Task: estimate the ML-DFT-r2SCAN result for Sr₄AgBi₁₁O₁₆ (strontium silver bismuth oxide) (P1).
Answer: shear modulus of elasticity 13 GPa

Q: What does ML-r²SCAN+rVV10 give for CuGa₃As₂Te₂ (C2)?
A: The shear modulus of elasticity is 36 GPa.